Estimates for ideal, clean interfaces

Task: estimate the estimated r2SCAN+rVV10 result for LuIr$_2$(110)/MgB$_2$(10$\bar{1}$1).
Answer: work of separation 3.67 J/m²